Rough figures, taken from calculations and perturbed at random

Crystal  Space group  System  Theory  Result
monoclinic HfO2  P21/c  N occupying one O site with one Ti atom in place of a host Hf atom as its nearest neighbour  approximate HSE06  energy gain upon N_O(-1) + Ti_Hf(0) → N_O–Ti_Hf(-1) 0.65 eV
monoclinic ZrO2  P21/c  tantalum substituting for zirconium beside carbon in place of one oxygen atom  approximate HSE06  binding energy when E_F lies at the conduction band's bottom 0.75 eV